Surrogate-model predictions

Ti5Si3(0001) [P6_3/mcm]/CoSi2(111) [Fm-3m]; ML-predicted r2SCAN+rVV10; W_sep 3.5 J/m²
NiGe(101) [Pnma]/YSi2(10-11) [P6/mmm]; ML-predicted r2SCAN+rVV10; W_sep 2.38 J/m²